These calculated values have been blurred a little, so none is exact

Calculations on a pair made of Ga substituting for Sn and Ga substituting for Sn (Ga_Sn–Ga_Sn) in tetragonal tin monoxide with approximate HSE06 yield a transition level above valence band (0/-2) of 0.55 eV.